Surrogate-model predictions

| crystal | symmetry | case | theory | remark | result |
|---|---|---|---|---|---|
| monoclinic HfO2 | P21/c | N substituting for O with a single Be interstitial as its nearest neighbour | ML-HSE06 | shallow levels aren't counted | transition level above valence band (+7/+6) 0.33 eV |
| 3C-SiC | - | missing carbon atom beside fluorine substituting for silicon | ML-predicted HSE06 | - | binding energy of the pair in charge state +2 2.65 eV |